A machine-learned model estimated all of the following values to approximate the stated functional; they are not calculations or measurements. Some random noise has been added.

For the interstitial trapping energy for an interstitial W atom trapped by a monovacancy with four In substituted in its first shell in germanium (remark: all defects neutral), the ML-HSE06 value is 2.2 eV.
With the ML-HSE06 functional, the pair binding energy for an extra Sc atom between lattice sites captured by a vacancy on the Si sublattice in SiGe, ordered as zinc blende (the real alloy is random) (remark: all defects neutral) works out to 2.9 eV.
With exchange and correlation described by ML-HSE06, the binding energy (neutral pair relative to its separate neutral parts, positive if bound) for the Ta interstitial directly beside substitutional Ni in Si is 2.5 eV.
If you need the pair binding energy (energy of the isolated neutral defects minus that of the neutral pair) for a defect pair in Si (Fd-3m) with Br on a host lattice site next to a substitutional Ba atom, ML-HSE06 gives 3.2 eV.
[ML-HSE06] The defect-defect binding energy for interstitial vanadium paired with substitutional Cr on the Si site at nearest-neighbour distance in Si (Fd-3m) (remark: all defects neutral) is 2.7 eV.
For a system consisting of the Sb_Si substitutional defect in the first coordination shell of interstitial Ag in silicon, the ML-HSE06 neutral complex binding energy is -0.1 eV.
When the Bi3SnV complex in Si is treated with ML-HSE06, the total association energy (energy released when the vacancy and all dopants come together, all species neutral) is 6.0 eV.
We report the ML-HSE06 defect-pair binding energy for a pair of adjacent defects in Si (Fd-3m) comprising Ta substituting for Si and the Fe interstitial (remark: all defects neutral) as 2.0 eV.
Question: For substitutional Te immediately neighbouring a substitutional Ga atom in Ge (Fd-3m), what is the binding energy (cost of moving the two defects far apart, all species neutral) in ML-HSE06? Answer: 1.63 eV.
Turning to a pair of adjacent defects in Si (Fd-3m) comprising Li on the Si sublattice and interstitial S, the ML-HSE06 pairing energy (isolated neutral defects minus neutral pair, positive if bound) amounts to about 3.16 eV.
The ML-HSE06 prediction for the stepwise interstitial binding energy of a cluster of four Be substituted next to a vacancy in silicon after capturing the Ni interstitial (remark: all defects neutral) is 1.6 eV.
In the ML-HSE06 description of Si (Fd-3m) containing one Mg atom in place of a host Si atom and Cr on a host lattice site as nearest neighbours, the pair binding energy (neutral charge states, negative if unbound) is 1.5 eV.
